# ML estimates

[ML-DFT-r2SCAN] Cr (Im-3m, #229), isolated Pt impurity: enthalpy of solution from the pure element = -0.20 eV
[ML-DFT-r2SCAN] CaCrGe2O6 (P2_1/c, #14): effective mass of electrons = 0.50 m_e